# ML estimates (not simulated directly)

The (001) surface of Ga8Sn2B [C2/m] was studied in ML-r2SCAN, where its work function Φ equals 4.31 eV.

Within ML-r2SCAN, amorphous As69Al27Y4 oxynitride with 35% N (remark: a learned potential made the glass) is found to have a formation energy E_f of -1.68 eV atom⁻¹.